Machine-learning estimates, not calculations

With surrogate HSE06, we obtain for a single Ta atom replacing C and a single Mg atom replacing Si side by side in 4H-SiC a binding energy (positive if they attract) (between neutral defects) of 4.11 eV.